# ML estimates for possibly hypothetical materials (not calculations)

Zr2MnGa (space group Fm-3m) by ML-DFT-r2SCAN -> average acoustic velocity 2.62 km/s
BRh2Y(20-21) surface (space group No. 180) by ML-DFT-r2SCAN -> isotropic part of the surface stress tensor (positive for tension) 1.61 N/m